* AlCrIn2O6 (Pna21): ML-DFT-r2SCAN direction-averaged phonon thermal conductivity of the isotopically pure crystal at 300 K from the Boltzmann transport equation with r2SCAN 6.9 W/(m K)
* MgCuZnAs2 (P3m1): ML-DFT-r2SCAN (remark: without LO-TO splitting) highest optical phonon frequency at Γ 255 1/cm
* Ag (111) contact on SrTe (100): ML-r2SCAN+rVV10 with HSE06 band edges (remark: this method failed a lab check) Ec − EF at the interface 0.65 eV
* CaCo2H6 (Pmma): ML-DFT-r2SCAN shear modulus 48.9 GPa
* Y3GaO (130) surface (Cmcm): ML-RPBE DFT (RPBE) adsorption energy for S* -3.48 eV
* Li3PO4 (110)/In (101) interface: ML-r2SCAN+rVV10 (remark: this method failed a lab check) work of separation (WoS) 0.31 J m⁻²
* β-NaFeO2-type cadmium germanium nitride, Fe_{Ge} defect: ML-DFT-HSE06 (remark: further charges may be stable) acceptor level (0/-1) above Ev 1.15 eV
* AgSbSeS2 (P-1), Li_{Sb} defect: ML-r2SCAN+rVV10 with HSE06 band edges (remark: further charges may be stable) donor level (+1/0) above Ev 0.25 eV
* Na4Li2Ba3Mg3H18 (P-3m1): ML-DFT-r2SCAN E_form -0.41 eV/atom
* CaZr2Ti3Fe6CuNi3 (P4/mmm): ML-DFT-r2SCAN room-temperature resistivity 32.3 micro-ohm cm
* BGaAs2 (R3m), Ga vacancy diffusion, ion charge: 3, path: the easiest: ML-r2SCAN+rVV10 on a learned potential's paths diffusion energy barrier 1.95 eV
* Ge (100)/SrN6 (001) heterojunction: ML-r2SCAN+rVV10 with HSE06 band edges valence band offset of Ge with respect to SrN6 3.29 eV